Estimates for ideal, clean interfaces

At the ML-predicted r²SCAN+rVV10 level, the Hf(0001)/Sr-terminated SrSnO<sub>3</sub>(010) (orthorhombic perovskite type) interface (remark: this method failed a lab check: a work of adhesion's change between two substrates) shows a work of separation W<sub>sep</sub> of 1.65 J/m2. According to ML-predicted r²SCAN+rVV10, antifluorite Ir<sub>2</sub>P(110) grown on antifluorite Rh<sub>2</sub>P(110) has a work of separation W<sub>sep</sub> of 4.67 J/m2. According to ML-predicted r²SCAN+rVV10, cubic SrPd<sub>2</sub>(100) grown on cubic ThN(100) has a work of separation W<sub>sep</sub> of 2.14 J/m2. At the ML-predicted r²SCAN+rVV10 level, orthorhombic Au<sub>2</sub>O<sub>3</sub>(110) grown on monoclinic ZnAs<sub>2</sub>(100) shows a work of separation W<sub>sep</sub> of 2.68 J/m2. According to ML-predicted r²SCAN+rVV10, cubic Nb<sub>3</sub>Sn(110) grown on C15 YRh<sub>2</sub>(110) has a work of separation W<sub>sep</sub> of 5.76 J/m2. At the ML-predicted r²SCAN+rVV10 level, pyrochlore Bi<sub>2</sub>Ru<sub>2</sub>O<sub>7</sub>(110) grown on monoclinic Cu<sub>2</sub>SiS<sub>3</sub>(010) (remark: this method failed a lab check: work of separation) shows a work of separation W<sub>sep</sub> of 1.87 J/m2. At the ML-predicted r²SCAN+rVV10 level, B2 TiTc(100) grown on monoclinic CuAl(11-2) shows a work of separation W<sub>sep</sub> of 4.19 J/m2. At the ML-predicted r²SCAN+rVV10 level, tetragonal CuAu(001) grown on tetragonal W<sub>2</sub>B(101) shows a work of separation W<sub>sep</sub> of 4.56 J/m2.